Estimates, from a fitted model

Columns: ML-estimated lattice constant c [Å]; ML-estimated bulk modulus [GPa]
AsCa4OP (I4mm): 15.69 62
Cs2CuF1.66Br2.34 (I4/mmm): 14.39 17.6
GdNiSc0.94Sb0.06 (P-62m): 4.921 67
Co3Ag (P4/mmm): 5.70 149
Ni0.19FePt0.81 (P4/mmm): 4.921 209
Ge0.42Sn0.58Te (R3m): 15.64 33.0
Ta5AlSn3 (P63/mcm): 6.41 162
Fe2MnSn0.86Sb0.14 (P63/mmc): 5.69 101